Values estimated by a neural network for possibly hypothetical materials (not simulated directly):

Compound  Theory  Remark  n-type Schottky barrier height [eV]
Fe2P in contact with O-terminated diamond (111)  ML-r2SCAN with HSE06 band edges  this method failed a lab check  3.4
CaSn3 in contact with BP (001)  ML-r2SCAN with HSE06 band edges  this method failed a lab check  0.9